# Predictions of a model fitted to DFT for real and hypothetical materials

* LiLa3In3AgSe10 [I4/mmm, no. 139], migration of the Ag vacancy, ion charge: 1, path: the easiest: ML-HSE06 on a learned potential's paths migration barrier 0.8 eV
* LaMg2Ir2 [I4/mmm], Ir migration by the interstitial mechanism, path: the easiest: ML-r2SCAN on a learned potential's paths migration barrier 0.9 eV
* In2CuO4 [P4/ncc, no. 130], migration of the Cu vacancy, ion charge: 2, path: the easiest: ML-r2SCAN on a learned potential's paths migration barrier 1.7 eV
* Sc3MgIn [Cmcm, no. 63], interstitial Sc diffusion, path: the easiest: ML-r2SCAN on a learned potential's paths migration barrier 0.3 eV
* LaCr2Ga20 [Fd-3m], Ga migration by the interstitial mechanism, path: the easiest: ML-r2SCAN on a learned potential's paths migration barrier 0.3 eV
* ordered InSb0.75As0.25 [P-43m, no. 215], migration of the In vacancy, ion charge: 3, path: the easiest: ML-r2SCAN+rVV10 on a learned potential's paths migration barrier 1.4 eV
* Be4SiGe3P6N2 [R3], Be migration by the interstitial mechanism, charge: 3, path: the easiest: ML-HSE06 on a learned potential's paths migration barrier 0.7 eV
* Sc3GaS6 [Cmc2_1, no. 36], interstitial Ga diffusion, ion charge: 2, path: the easiest: ML-r2SCAN+rVV10 on a learned potential's paths migration barrier 0.8 eV
* AlZrN2 [P4/mmm, no. 123], migration of the N vacancy, path: the easiest: ML-r2SCAN on a learned potential's paths migration barrier 2.0 eV
* Ra2CdB6O12 [R-3, no. 148], migration of the Cd vacancy, ion charge: 2, path: the easiest: ML-HSE06 on a learned potential's paths migration barrier 1.8 eV
* Mg2In2Te5 [P-3m1, no. 164], interstitial Te diffusion, path: the easiest: ML-r2SCAN+rVV10 on a learned potential's paths migration barrier 0.3 eV
* Hf5B6 [Cmmm, no. 65], interstitial B diffusion, path: the easiest: ML-r2SCAN on a learned potential's paths migration barrier 1.1 eV
* SrSb4Te7 [P-3m1, no. 164], migration of the Te vacancy, ion charge: -2, path: the easiest: ML-r2SCAN+rVV10 on a learned potential's paths migration barrier 1.1 eV
* In5As3S3 [Pmm2, no. 25], migration of the As vacancy, ion charge: 1, path: the easiest: ML-r2SCAN+rVV10 on a learned potential's paths migration barrier 1.2 eV
* Mn3S2O8 [Cmce, no. 64], migration of the Mn vacancy, ion charge: 2, path: the easiest: ML-r2SCAN on a learned potential's paths migration barrier 1.1 eV
* ordered Hf0.75Ti0.25O2 [P-1, no. 2], migration of the O vacancy, ion charge: -2, path: the easiest: ML-r2SCAN on a learned potential's paths migration barrier 0.8 eV